# Values estimated by a neural network for possibly hypothetical materials

ML-r2SCAN+rVV10 run on Cu(001) in contact with BaWO4(101) (remark: this method failed a lab check) finished: work of separation = 0.53 J/m²
ML-r2SCAN+rVV10 run on Zn(0001) in contact with Mo-terminated Mo2B(001) (remark: this method failed a lab check) finished: work of separation = 3.33 J/m²
ML-r2SCAN+rVV10 run on Ca(001) in contact with V2C(111) (remark: this method failed a lab check) finished: work of separation = 1.95 J/m²
ML-r2SCAN+rVV10 run on AgMg(110) on AlF3(01−12) (rhombohedral trifluoride structure) (remark: this method failed a lab check) finished: work of separation = 0.69 J/m²
ML-r2SCAN+rVV10 run on NiAl(110) in contact with Sr-terminated SrSnO3(010) (remark: this method failed a lab check) finished: work of separation = 1.01 J/m²
ML-r2SCAN+rVV10 run on CoAl(110) on MoSi2(001) (molybdenum disilicide structure) (remark: this method failed a lab check) finished: work of separation = 3.73 J/m²
ML-r2SCAN+rVV10 run on Zn(0001) on NiSi2(110) (fluorite structure) (remark: this method failed a lab check) finished: work of separation = 1.37 J/m²
ML-r2SCAN+rVV10 run on Rh(001) on V-ended VB2(0001) (aluminium diboride structure) (remark: this method failed a lab check) finished: work of separation = 6.32 J/m²
ML-r2SCAN+rVV10 run on Rh(111) in contact with B-terminated VB2(0001) (remark: this method failed a lab check) finished: work of separation = 4.71 J/m²
ML-r2SCAN+rVV10 run on Ti(0001) in contact with MgF2(100) (remark: this method failed a lab check) finished: work of separation = 1.05 J/m²
ML-r2SCAN+rVV10 run on Au(001) in contact with Ta3N5(110) (remark: this method failed a lab check) finished: work of separation = 1.17 J/m²
ML-r2SCAN+rVV10 run on Zr(0001) in contact with OsO2(101) (remark: this method failed a lab check) finished: work of separation = 5.73 J/m²
ML-r2SCAN+rVV10 run on Ni(111) on Ta2Si(112) (CuAl2 structure) (remark: this method failed a lab check) finished: work of separation = 4.57 J/m²
ML-r2SCAN+rVV10 run on Ru(0001) on V2C(110) (ζ-Fe2N structure) (remark: this method failed a lab check) finished: work of separation = 4.85 J/m²
ML-r2SCAN+rVV10 run on CoAl(110) in contact with Zr-terminated Zr2SnC(0001) (remark: this method failed a lab check) finished: work of separation = 4.26 J/m²
ML-r2SCAN+rVV10 run on Sn(100) in contact with MgWO4(−111) (remark: this method failed a lab check) finished: work of separation = 0.37 J/m²
ML-r2SCAN+rVV10 run on Ti(0001) in contact with RhSi(001) (remark: this method failed a lab check) finished: work of separation = 4.40 J/m²
ML-r2SCAN+rVV10 run on Re(0001) in contact with baddeleyite-structured HfO2(−111) (remark: this method failed a lab check) finished: work of separation = 1.59 J/m²
ML-r2SCAN+rVV10 run on W(110) in contact with Sr-terminated SrMoO3(001) (remark: this method failed a lab check) finished: work of separation = 1.46 J/m²
ML-r2SCAN+rVV10 run on Ag(001) on BaWO4(001) (scheelite structure) (remark: this method failed a lab check) finished: work of separation = 0.49 J/m²
ML-r2SCAN+rVV10 run on CoAl(110) in contact with B-terminated MgB2(0001) (remark: this method failed a lab check) finished: work of separation = 4.76 J/m²
ML-r2SCAN+rVV10 run on Tl(0001) in contact with Ta-terminated Ta2B(001) (remark: this method failed a lab check) finished: work of separation = 2.24 J/m²
ML-r2SCAN+rVV10 run on Ag(111) in contact with V-terminated V3Si(001) (remark: this method failed a lab check) finished: work of separation = 2.57 J/m²
ML-r2SCAN+rVV10 run on Pd(001) in contact with ZnF2(100) (remark: this method failed a lab check) finished: work of separation = 0.66 J/m²